compound	symmetry	case	theory	90% thermal conductivity accumulation frequency [1/cm]
triclinic Li2Cu2Si4O11	P-1	at 300 K	ML-DFT-r2SCAN	308